Surrogate-model predictions

β-Ga2O3 (C2/m), complex of substitutional Ag on the Ga sublattice and F replacing an O atom by ML-predicted HSE06 (remark: shallow levels aren't counted) → energy of the +2/+1 transition above the valence band top 0.19 eV